Machine-learning estimates, not calculations

When the TmAu(111)/SiO2(101) [P4_12_12] interface is calculated with estimated r2SCAN+rVV10 (remark: this method failed a lab check: work of separation), the work of separation is 3.08 J/m².

We ran estimated r2SCAN+rVV10 on the As2Te3(001)/AgInTe2(110) interface and found that its work of separation is 0.32 J/m².

When the Ag(110)/Os(0001) interface is calculated with estimated r2SCAN+rVV10, the work of separation is 2.95 J/m².

We ran estimated r2SCAN+rVV10 on the RbGeI3(100)/InP(100) interface and found that its work of separation is 0.7 J/m².

We ran estimated r2SCAN+rVV10 on the V3B2(110)/LiTl(110) interface and found that its work of separation is 2.63 J/m².

We ran estimated r2SCAN+rVV10 on the Li(100)/CuAl2(101) interface and found that its work of separation is 1.75 J/m².

When Fm-3m SrF2(111) on Fm-3m Rb2S(111) is calculated with estimated r2SCAN+rVV10, the work of separation is 0.18 J/m².

We ran estimated r2SCAN+rVV10 on the Ag2F(01-11)/IrGe4(0001) interface and found that its work of separation is 1.57 J/m².

When the TaTe2(20-1)/VIr3(111) interface is calculated with estimated r2SCAN+rVV10, the work of separation is 1.51 J/m².

We ran estimated r2SCAN+rVV10 on the ScAl3(100)/SrAl4O7(110) interface (remark: this method failed a lab check: work of separation) and found that its work of separation is 1.63 J/m².

When Pm-3m PdCu3(111) on P21/c La2Si2O7(001) is calculated with estimated r2SCAN+rVV10 (remark: this method failed a lab check: work of separation), the work of separation is 1.04 J/m².

We ran estimated r2SCAN+rVV10 on the Ir3Si(110)/Pd2Ge(10-10) interface and found that its work of separation is 3.9 J/m².

When Pm-3m HoTl(110) on F-43m TiPtGe(110) is calculated with estimated r2SCAN+rVV10 (remark: this method failed a lab check: work of separation), the work of separation is 2.78 J/m².

When Fm-3m Th(100) on P-31c Ti6O(0001) is calculated with estimated r2SCAN+rVV10, the work of separation is 3.03 J/m².

When the Ta2C(10-10)/Ti3Al(10-10) interface is calculated with estimated r2SCAN+rVV10, the work of separation is 5.81 J/m².

When the NiGe(001)/ZrTe2(0001) interface is calculated with estimated r2SCAN+rVV10, the work of separation is 0.61 J/m².

We ran estimated r2SCAN+rVV10 on the cubic HfO2(110)/MgTiO3(01-12) interface and found that its work of separation is 2.33 J/m².

When Pnnm PtGe2(010) on F-43m CdS(100) is calculated with estimated r2SCAN+rVV10 (remark: this method failed a lab check: work of separation), the work of separation is 0.99 J/m².

When the YB-terminated aluminium diboride-type YB2(11−21)–Pt(001) interface is calculated with estimated r2SCAN+rVV10 (remark: this method has passed no lab check, and failed one on pairs that react), the work of separation is 4.65 J/m².

We ran estimated r2SCAN+rVV10 on I-42d AgGaSe2(101) on P63/mmc YCuO2(11-22) and found that its work of separation is 1.38 J/m².

We ran estimated r2SCAN+rVV10 on P-31c Ti3O(10-10) on Cmc21 Al4CO4(110) (remark: this method failed a lab check: work of separation) and found that its work of separation is 2.28 J/m².

We ran estimated r2SCAN+rVV10 on the PtTe(0001)/Mo(110) interface and found that its work of separation is 2.31 J/m².

When R-3m La2GeI2(0001) on Pm-3m SrTiO3(100) is calculated with estimated r2SCAN+rVV10, the work of separation is 0.36 J/m².

When the HoS(100)/Ag2BaS2(0001) interface is calculated with estimated r2SCAN+rVV10 (remark: this method failed a lab check: work of separation), the work of separation is 1.16 J/m².

We ran estimated r2SCAN+rVV10 on the YGe(111)/Ni2Si(100) interface and found that its work of separation is 2.92 J/m².

We ran estimated r2SCAN+rVV10 on the Mo-terminated rhombohedral MoB2-type MoB2(0001)–CoAl(110) interface (remark: this method has passed no lab check, and failed one on pairs that react) and found that its work of separation is 4.57 J/m².

We ran estimated r2SCAN+rVV10 on the ScB12(111)/ThSe2(001) interface (remark: this method failed a lab check: work of separation) and found that its work of separation is 1.66 J/m².

When the La2Si2O7(011)/TaON(100) interface is calculated with estimated r2SCAN+rVV10, the work of separation is 0.86 J/m².

We ran estimated r2SCAN+rVV10 on the ZrRu(110)/Au(111) interface and found that its work of separation is 3.4 J/m².

When the YPt3(100)/Ba2ZrO4(001) interface is calculated with estimated r2SCAN+rVV10 (remark: this method failed a lab check: work of separation), the work of separation is 1.95 J/m².

When the Mo5Si3(100)/KPrO2(0001) interface is calculated with estimated r2SCAN+rVV10 (remark: this method failed a lab check: work of separation), the work of separation is 0.65 J/m².

When I4/mmm NbGa3(101) on Fm-3m HfC(100) is calculated with estimated r2SCAN+rVV10, the work of separation is 2.19 J/m².